Estimated by a model fitted to DFT

compound	method	work of separation (WoS) [J/m2]
Pm-3n W(111) on P4/mmm FePd(101)	surrogate r2SCAN+rVV10	4.31